Learned estimates of DFT results for possibly hypothetical materials (not calculations):

Crystal  Symmetry  Case  Theory  Remark  Result
AsGaV<sub>6</sub>  Pm-3, no. 200  -  ML-r2SCAN  -  bulk modulus B 190 GPa
Mg<sub>2</sub>Sb<sub>2</sub>Sr  P-3m1, no. 164  antimony-site carbon, in the growth that favours it most  ML-r2SCAN+rVV10 with HSE06 band edges  further charges may be stable  defect formation energy at mid-gap 2.2 eV
film of tetragonal V<sub>8</sub>N(110) on orthorhombic Sr<sub>2</sub>In<sub>2</sub>O<sub>5</sub>(100)  -  -  ML-r2SCAN+rVV10 with HSE06 band edges  this method failed a lab check  n-type barrier height 0.0 eV
Cd<sub>5</sub>Na<sub>9</sub>Sb<sub>3</sub>Se<sub>16</sub>  P-1, no. 2  -  ML-r2SCAN+rVV10  -  electron effective mass m* 1.2 m_0
Ca18Mg4Ag14Pt3Au  P-1  -  ML-r2SCAN  -  bulk modulus B 42 GPa
cubic InP(111)B/tetragonal ZrO<sub>2</sub>(001) interface  -  -  ML-r2SCAN+rVV10 with HSE06 band edges  -  valence band lineup (InP measured from ZrO<sub>2</sub>) 3.7 eV
BrCeI<sub>2</sub>  Cmc2<sub>1</sub>, no. 36  (110) facet  ML-r2SCAN+rVV10  -  E<sub>vac</sub> − E<sub>VBM</sub> 5.8 eV
CeScH2Cl4  P-6m2  -  ML-HSE06  -  predicted electronic band gap 3.5 eV
BAl4As5  I-4  (100) surface  ML-r2SCAN+rVV10  -  E<sub>vac</sub> − E<sub>VBM</sub> 5.4 eV
Ba<sub>3</sub>FeGa<sub>2</sub>Pd<sub>3</sub>Sn<sub>10</sub>  Cmcm, no. 63  -  ML-r2SCAN  -  free-carrier plasma frequency 2.6 eV
α-terbium(III) sulfide  -  Tb–S antisite pair, charge: 0  ML-r2SCAN+rVV10  -  defect formation energy E<sub>form</sub> of a closely spaced antisite pair 6.9 eV
amorphous FeCoSiB (atomic ratio Fe:Co:Si:B = 37:18:18:27)  -  -  ML-r2SCAN  a learned potential made the glass; the modulus is about 15% above a fully relaxed glass's  E 201 GPa
F<sub>9</sub>Sb<sub>2</sub>Tl<sub>3</sub>  Pnma, no. 62  -  ML-r2SCAN  -  high-frequency dielectric constant ε<sub>∞</sub> (r2SCAN) 3.1
Ca6Mg2As2Te5  R-3m  -  ML-r2SCAN+rVV10  -  electron effective mass m* 0.4 m_0
tetragonal Cu<sub>2</sub>CdSnS<sub>4</sub>(001)/rhombohedral Ba<sub>3</sub>Nb<sub>2</sub>O<sub>8</sub>(01-12) interface  -  -  ML-r2SCAN+rVV10 with HSE06 band edges  -  valence band lineup (Cu<sub>2</sub>CdSnS<sub>4</sub> measured from Ba<sub>3</sub>Nb<sub>2</sub>O<sub>8</sub>) 2.7 eV
film of Tb<sub>0.9</sub>Pr<sub>0.1</sub>O<sub>1.5</sub> on 4H-SiC  -  -  ML-r2SCAN with hybrid band edges  a learned potential made the glass; this method failed a lab check; 4f levels left out  electron barrier height -0.3 eV